Wherever a method is named below, the value is a machine-learned estimate of what it would give, not a calculation or measurement. Some random noise has been added.

For an extra Ru atom between lattice sites adjacent to the N-on-O substitution in monoclinic ZrO2, we find the estimated HSE06 binding energy (cost of moving the two defects far apart, all species neutral) to be 3.97 eV.
The predicted pairing energy (isolated neutral defects minus neutral pair, positive if bound) for Si substituting for O adjacent to a single Mg atom replacing Be in wurtzite BeO, using estimated HSE06, is -0.3 eV.
If you need the pair binding energy (neutral charge states, negative if unbound) for Re at a site normally held by Zr paired with a single Cu atom replacing Zr at nearest-neighbour distance in zircon, ZrSiO4, estimated HSE06 gives about 2.3 eV.
Note that the estimated HSE06 binding energy (cost of moving the two defects far apart, all species neutral) for a single Na interstitial and P occupying one O site on neighbouring sites in CeO2 is 2.1 eV.
With the estimated HSE06 functional, the binding energy (energy released when two neutral defects form a neutral pair) for Ga2O3 containing Re substituting for Ga and the Ti_Ga substitutional defect as nearest neighbours works out to about 0.36 eV.
The estimated HSE06 result for the neutral-pair binding energy (positive when the pair is more stable than its separate neutral parts) of a single N atom replacing Se directly beside Be on the W sublattice in monolayer WSe2 is 1.0 eV.
The predicted neutral binding energy (referenced to the two isolated neutral defects, positive if pairing is favoured) for a defect pair in 3C-SiC with one Hf atom in an interstitial position next to the S-on-C substitution, using estimated HSE06, is 0.22 eV.
For H substituting for O and Ga on the Sn sublattice side by side in rutile SnO2 (remark: all defects neutral), we find the estimated HSE06 pairwise binding energy to be 1.33 eV.
Estimated HSE06 | a complex of one B atom in place of a host Al atom and the Cr_i defect at nearest-neighbour separation in zinc-blende AlAs | defect-pair binding energy (all species neutral, positive for attraction) | 0.92 eV
As for S at an interstitial site with the Ga_Y substitutional defect as its nearest neighbour in Y2O3 (Ia-3), the defect binding energy (pair and separate parts all uncharged, positive means bound) with estimated HSE06 comes out at 1.7 eV.
The estimated HSE06 data give the binding energy (separated minus paired, all defects neutral) for an interstitial Na atom with the O vacancy as its nearest neighbour in hexagonal La2O3 as about 1.57 eV.
With the estimated HSE06 functional, the binding energy (neutral pair relative to its separate neutral parts, positive if bound) for one Ru atom in place of a host Ga atom and a vacancy left by a missing Ga atom in adjacent positions in the InGaAs2 (P-4m2) lattice works out to 0.7 eV.
The predicted defect-defect binding energy for a complex of one Br atom in place of a host O atom and a single Y atom replacing Ga at nearest-neighbour separation in InGaZnO4 (remark: all defects neutral), using estimated HSE06, is 0.4 eV.
For the pair binding energy (energy of the isolated neutral defects minus that of the neutral pair) for one Cu atom in place of a host Ce atom paired with Ag at an interstitial site at nearest-neighbour distance in fluorite CeO2, the estimated HSE06 value is about 3.99 eV.
The estimated HSE06 value of the pair stabilization energy (energy saved by combining two neutral defects into a neutral complex) for the nearest-neighbour pair of the N_i defect and Cl at an interstitial site in SiC (F-43m) is 2.58 eV.
In the case of the nearest-neighbour configuration of the Cr interstitial and Mn occupying one Hf site in HfZrO4, the pairing energy (isolated neutral defects minus neutral pair, positive if bound) from estimated HSE06 is 6.73 eV.
Density functional theory with estimated HSE06 puts the neutral binding energy (referenced to the two isolated neutral defects, positive if pairing is favoured) for the first-neighbour pair formed by an interstitial Cr atom and the Mn_Hf substitutional defect in Hf0.5Zr0.5O2 in hafnia's polar orthorhombic form, with Hf and Zr in alternate (001) planes at 7.3 eV.
The estimated HSE06 number for the pair binding energy (neutral charge states, negative if unbound) of a single Sc atom replacing Te and the Ba-on-Te substitution on neighbouring sites in monolayer MoTe2 is 0.1 eV.
